Estimates, from a fitted model

ML-estimated band gap [eV]:
Zn0.82Cd2.18P2: 0.88
Cs6CoSe4: 1.98
BaLi2Sn0.95Ge0.05S4: 3.11
B2Se3: 2.29
CuSb(PSe3)2: 1.42
InSb0.7P0.3: 0.29
ZnAg2SiTe4: 1.60
EuAl0.75Ga2.25B4O12: 3.25
Ge0.04Pd0.96Se2: 0.70
Gd0.8Y0.2I3: 3.25
ZnHg3Cl4O2: 2.79
Ag3HSe (#221): 0.98
P2Se2O11: 4.65
P21/c Rb0.3Cs2.7AlP2: 1.66
Ce0.8Sm0.2O1.8: 3.20
Hg(ScS2)2 (#227): 1.67